These calculated values have been blurred a little, so none is exact

2H-WSe2 (space group P6_3/mmc), complex of H at an interstitial site and Ta substituting for W; approximate HSE06; binding energy (positive if they attract) (Fermi level at the valence band's top) 0.44 eV
wurtzite AlN (space group P6_3mc), complex of the N self-interstitial and Hf substituting for Al; approximate HSE06; binding energy (positive if they attract) (Fermi level at mid-gap) 1.82 eV
ordered Si0.5Ge0.5 (space group F-43m), interstitial F diffusion, ordered zinc-blende, q=+1; approximate r²SCAN (remark: At the lowest form or the saddle a carrier is only weakly bound, and spreads over much of the supercell); migration barrier (in all three dimensions) 0.88 eV
monoclinic HfO2 (space group P21/c), C on O's site next to C on O's site; approximate HSE06 (remark: a level of C_O–C_O may be missing); transition level above valence band (+1/0) 3.4 eV
ZnO (space group P6_3mc), Vac_Zn-mediated Ga_Zn diffusion, wurtzite, q=-1; approximate r²SCAN; migration barrier (within the (0 0 1) plane) 1.25 eV
monoclinic Ga2O3, complex of Ge substituting for Ga and Cl substituting for O; approximate HSE06; transition level below conduction band (+2/0) 0.29 eV
h-BN (space group P6_3/mmc), complex of O substituting for N and Al substituting for B; approximate HSE06; transition level above valence band (+1/0) 3.84 eV
ordered Hf0.5Zr0.5O2 (space group Pc), complex of Ta substituting for Hf and Al substituting for Hf, ordered mixed crystal; approximate HSE06; binding energy (positive if they attract) (Al_Hf(-1) + Ta_Hf(-1) → Al_Hf–Ta_Hf(-2)) 0.16 eV